Surrogate-model predictions

ML-predicted HSE06 gives a defect pair of Li replacing Ga and Se replacing O (LiGa–SeO) in beta-gallium oxide (C2/m) (remark: shallow levels aren't counted) a (0/2-) level relative to the valence band maximum of 2.62 eV.

ML-predicted HSE06 predicts that a defect pair of a Be interstitial defect and an O interstitial (Be_i–O_i) in ferroelectric orthorhombic hafnium oxide (remark: shallow levels aren't counted) has a (0/2-) level relative to the valence band maximum of 4.75 eV.